Estimated by a model fitted to DFT

formula  functional  remark  interfacial work of separation [J m⁻²]
P63/mmc NiSb(10-10) on Pnma Ca2Ge(011)  estimated r2SCAN+rVV10  this method failed a lab check: work of separation  1.6
fcc Cu(111) grown on tetragonal HgI2(001)  estimated r2SCAN+rVV10  this method failed a lab check: work of separation  1.1
hexagonal Nb3Se4(10-10) grown on rhombohedral Y2C(10-14)  estimated r2SCAN+rVV10  -  1.4
hexagonal Hf(0001) grown on stannite Cu2CdGeTe4(103)  estimated r2SCAN+rVV10  this method failed a lab check: work of separation  2.7
hexagonal Tm(10-10) grown on hexagonal BaAg5(10-10)  estimated r2SCAN+rVV10  -  2.3
hexagonal Co(10-10) grown on trigonal TiSe2(0001)  estimated r2SCAN+rVV10  -  1.3
Cu(001) in contact with Ta-ended Ta2N(0001)  estimated r2SCAN+rVV10  this method has passed no lab check, and failed one on pairs that react  4.4
Pd(001) in contact with Ni2Si(210)  estimated r2SCAN+rVV10  this method has passed no lab check, and failed one on pairs that react  4.1
CsCl-type HoHg(100) grown on C15 LuIr2(110)  estimated r2SCAN+rVV10  -  4.1
P63/mmc Be(10-10) on Fm-3m Pb(100)  estimated r2SCAN+rVV10  -  1.4
hexagonal Zr(10-11) grown on B2 TiTc(111)  estimated r2SCAN+rVV10  -  4.6
tetragonal CoSn2(110) grown on CsCl-type ThTe(100)  estimated r2SCAN+rVV10  -  3.4
Pnnm NiSb2(010) on R-3m Sr2NBr(0001)  estimated r2SCAN+rVV10  this method failed a lab check: work of separation  0.4
hexagonal Pd2Si(10-10) grown on α-ThSiO4(100)  estimated r2SCAN+rVV10  this method failed a lab check: work of separation  1.3
P63/mmc Pt2Si3(0001) on P63/mmc Ti3AlC2(0001)  estimated r2SCAN+rVV10  -  4.2
cubic PbSe(100) grown on skutterudite CoSb3(110)  estimated r2SCAN+rVV10  -  0.8